formula, space group, system, method, remark, result
Pnma LaYO3(110) on P-3m1 La2O3(0001), -, -, ML-r2SCAN+rVV10, this method failed a lab check, work of separation 1.6 J/m²
Sc2FeCu2Si6Pt3, #8, -, ML-r²SCAN, -, estimated band gap 0.0 eV
Ca2MgH6, Fm-3m, -, ML-r2SCAN+rVV10, -, shear modulus 35 GPa
a-La0.6Lu0.4O1.5 on a Si substrate, -, -, ML-r2SCAN with hybrid band edges, a learned potential made the glass; this method failed a lab check, electron barrier 1.8 eV
In4AsP3, #215, "Ge-on-P substitution, under the most favorable growth conditions for the defect", ML-r2SCAN+rVV10 with HSE06 band edges, further charges may be stable, formation energy with Fermi level in mid gap 0.7 eV
TmBiTe3, #160, N-on-Te substitution, ML-HSE06, further charges may be stable; 4f levels left out, transition level above valence band (0/-1) 0.0 eV
tetragonal Mo5Si3 (110)/rhombohedral In6WO12 (0001), -, -, ML-r2SCAN+rVV10 with HSE06 band edges, this method failed a lab check, electron barrier 0.1 eV
K4HgSb2, R-3m, "(10-11) surface, from the bulk band edges", ML-HSE06, -, ionization potential 2.9 eV
Th3U2Br5, P212121, (100) surface, ML-r2SCAN+rVV10, -, work function 3.5 eV
hexagonal GaS (0001)/cubic NaBr (100) interface, -, -, ML-r2SCAN+rVV10 with HSE06 band edges, -, valence offset (film less substrate) 0.8 eV
Hf2Zn3Ga2Ge, Pmmm, -, ML-r²SCAN, -, bulk modulus 117 GPa
Ca2Hf3O8, C2/m, -, ML-r²SCAN, -, mean lattice thermal conductivity with one isotope of each element at 300 K by the Boltzmann equation in r2SCAN 7 W/(m K)
HfN (100)/MoSSe monolayer (S side down) contact, -, -, ML-r2SCAN+rVV10 with HSE06 band edges, this method failed a lab check, electron barrier 0.4 eV
a-Mg0.7Al0.3O1.15 on a 4H-SiC substrate, -, -, ML-r2SCAN with hybrid band edges, a learned potential made the glass; this method failed a lab check, electron barrier 0.3 eV
"GaAs0.75P0.25/In0.4375Ga0.5625P, coherently strained to (001)-oriented AlAs0.5P0.5", -, -, ML-HSE06 with spin–orbit coupling, this method failed a lab check, electron barrier from the first layer into the second 0.0 eV
Be3PdTe4, #115, "Al-on-Be substitution, under the most favorable growth conditions for the defect", ML-r2SCAN with HSE06 band edges, further charges may be stable, formation energy with Fermi level in mid gap 0.5 eV